Surrogate-model predictions

surrogate r²SCAN+rVV10 run on TiAl3(112) (I4/mmm)/TiN(100) (Fm-3m) finished: work of separation = 1.59 J/m^2
surrogate r²SCAN+rVV10 run on W(110) (Im-3m)/YIr2(111) (Fd-3m) finished: work of separation = 4.39 J/m^2
surrogate r²SCAN+rVV10 run on Ta5B6(010) (Cmmm)/Pt3Ge2(100) (Pnma) finished: work of separation = 4.41 J/m^2
surrogate r²SCAN+rVV10 run on Ru(10-10) (P63/mmc)/TbTe(100) (Fm-3m) finished: work of separation = 2.83 J/m^2
surrogate r²SCAN+rVV10 run on W(110) (Pm-3n)/W2C(010) (Pbcn) finished: work of separation = 5.82 J/m^2
surrogate r²SCAN+rVV10 run on Imma Ca3GeO(121) on P21/m HfSe3(001) finished: work of separation = 1.41 J/m^2
surrogate r²SCAN+rVV10 run on WSi-terminated W5Si3-structured W5Si3(110)–Rh(111) interface (remark: this method has passed no lab check, and failed one on pairs that react) finished: work of separation = 5.23 J/m^2
surrogate r²SCAN+rVV10 run on YCuS2(001) (Pnma)/YOF(0001) (R-3m) finished: work of separation = 0.33 J/m^2
surrogate r²SCAN+rVV10 run on scheelite-structured CaMoO4(112)–Zr(0001) interface (remark: this method failed a lab check: a work of adhesion's change between two substrates) finished: work of separation = 2.7 J/m^2
surrogate r²SCAN+rVV10 run on B-terminated aluminium diboride-structured NbB2(0001)–Ca(111) interface (remark: this method has passed no lab check, and failed one on pairs that react) finished: work of separation = 3.19 J/m^2
surrogate r²SCAN+rVV10 run on BaTe(100) (Fm-3m)/BiVO4(010) (C2/c) finished: work of separation = 0.95 J/m^2
surrogate r²SCAN+rVV10 run on YP(100) (Fm-3m)/MoC(11-20) (P-6m2) finished: work of separation = 2.08 J/m^2